KTa2TlBr8O2 in C2/m; ML-HSE06; estimated energy gap 2.84 eV
Sc (10-10)–WSi2N4 monolayer interface; ML-r2SCAN+rVV10; energy per unit area to separate the interface into unrelaxed slabs 0.42 J/m2
amorphous As57Al43 oxynitride with 33% N; ML-HSE06 (remark: a learned potential made the glass); estimated band gap Eg including band-tail states 3.57 eV
TiC (100)–WSi2N4 monolayer interface; ML-r2SCAN+rVV10 with HSE06 band edges (remark: this method failed a lab check); n-type Schottky barrier height 1.39 eV
KSc2S2N in #164, (01-12) face; ML-r2SCAN+rVV10; γ_surf 0.67 J/m2
HfVRu in #74, (011) face; ML-r²SCAN; γ_surf 2.86 J/m2
YPtSb (110) covered by Ge2ON2 (110), lattice match 2; ML-r2SCAN+rVV10 (remark: this method failed a lab check); interfacial work of separation 1.88 J/m2
InRu2Au in #63; ML-r2SCAN, quasi-harmonic to first order; direction-averaged linear expansion coefficient αL(300 K) computed with the r2SCAN functional 11.4 ×10⁻⁶ K⁻¹
YInS3 in Pnma, N on S's site; ML-r2SCAN with HSE06 band edges (remark: further charges may be stable); charge-state transition level (0/-1) referenced to the VBM 0.61 eV
ScCoPdAl in #216; ML-r²SCAN; estimated energy gap 0.00 eV
La6CoSn2 in #38; ML-r²SCAN; estimated energy gap 0.00 eV
CsSrScCu4S5 in #44; ML-r²SCAN; static dielectric constant κ 11.7
amorphous As44Ge17Sb9Se3Te27; ML-r2SCAN+D3 (remark: a learned potential made the glass); ΔEf 0.08 eV/atom
Be3Hg3Te5S in P-421m, (103) surface; ML-r2SCAN+rVV10; ionization potential (IP) 5.43 eV
Hf in #191, Sn in dilute solid solution; ML-r²SCAN; solution enthalpy referenced to the pure solute element -0.74 eV
interface of InAlN (31.25% In) with AlGaN (31.25% Al) grown on ZnO(0001); ML-HSE06+SOC (remark: this method failed a lab check); hole barrier from In0.3125Al0.6875N into Al0.3125Ga0.6875N 0.06 eV
interface of InGaAs (50% In) with InAlP (25% In) grown on InP(001); ML-HSE06+SOC (remark: this method failed a lab check); electron barrier from In0.5Ga0.5As into In0.25Al0.75P 0.44 eV
amorphous Sb36Ge9Se55; ML-r2SCAN+rVV10 (remark: a learned potential made the glass); Young modulus 19.7 GPa
vistepite (Mn4SnH2Si4B2O18); ML-r2SCAN+U; effective mass of electrons 0.53 m₀
LuMn2 in #63; ML-r²SCAN; shear modulus 50 GPa
CsCuHfS3 in #62; ML-r2SCAN+rVV10; κL (avg., isotopically pure, 300 K, r2SCAN-BTE) 2.16 W/m-K
CdIr2Te4 in Fd-3m; ML-r²SCAN; mh* 1.26 m₀
amorphous Hf0.42Al0.39Mg0.19O1.615; ML-r2SCAN+rVV10 (remark: a learned potential made the glass); energy of formation -3.42 eV/atom
In7Si2 in #12, (001) face; ML-r²SCAN; work function Φ 4.03 eV